Calculated results with some random noise added

[approximate hybrid DFT (HSE06)] zinc-blende InP [F-43m, cubic], migration of the vanadium interstitial, +2 charge state, unpaired electrons: 3: migration barrier (in all three dimensions) = 1.09 eV